Surrogate-model predictions for real and hypothetical materials (not calculations).

Within ML-r²SCAN with HSE06's shift, non-crystalline La28.3Al7.5Hf3.5O60.7 (remark: a learned potential made the glass; this method failed a lab check) is found to have a predicted optical gap E_opt from Tauc extrapolation of 5.22 eV.

non-crystalline Hf18.7La14.6Si4.1O52.6N10 was studied in ML-r²SCAN+rVV10 (remark: a learned potential made the glass), where its formation energy E_f equals -3.33 eV atom⁻¹.

Within ML-r²SCAN+rVV10 with HSE06 band edges, an Ag interstitial in Ag2GeS3 (Cc, No. 9) (under the most favorable growth conditions for the defect) (remark: further charges may be stable) is found to have a ΔH_f (E_F = E_VBM + E_g/2) of 0.70 eV.

The Mo_Sb + Sb_Mo antisite pair in Mo3Sb (molybdenum antimonide) (Pm-3n, No. 223) (charge: 0) was studied in ML-r2SCAN, where its total energy change on exchanging the positions of two nearby atoms equals 2.34 eV.

ordered Ga1.5Al0.5S3 (R3, No. 146) was studied in ML-r2SCAN, where its clamped-ion permittivity ε_∞ computed with the r2SCAN functional equals 7.41.

SrSnO3/LaAlxLu1−xO3 (x = 0.5), strained to PbTiO3 (001) was studied in an ML model of a dielectric-dependent hybrid with spin–orbit coupling (remark: this method failed a lab check), where its valence band offset E_v(first layer) − E_v(second layer) equals -1.02 eV.

the Ga2Ge3SiV3 (001) surface (C2, No. 5) was studied in ML-r2SCAN, where its E_ad of Cl using r²SCAN equals -1.41 eV.

bilayer InGeTe was studied in ML-r²SCAN+rVV10 (remark: this method failed a lab check), where its interlayer separation energy equals 0.253 J/m².

AsBGe22Ni20Pt4 (P1, No. 1) was studied in ML-r2SCAN, where its predicted energy band gap equals 0.00 eV.

Within ML-HSE06, ordered Sr0.5Ca0.5AgAs (P-3m1, No. 164) is found to have an electronic part of the relative permittivity (ε_el) of 12.4.

Within ML-r²SCAN+rVV10, trigonal Nd2O2S(0001) deposited on tetragonal InGaAs2(100) [zincblende (110)] (remark: this method failed a lab check) is found to have a work of interfacial separation of 0.62 J/m².

Within ML-r²SCAN+U, a neutral O vacancy in YBi11W4Se4O42 (P1) (O-rich) is found to have a formation energy E_f of 0.93 eV.